Surrogate-model predictions

cubic SrO(100) on tetragonal Si3Ge(110) [diamond structure (100)] by ML-r2SCAN+rVV10 → ideal work of separation (W_sep) 0.92 J m-2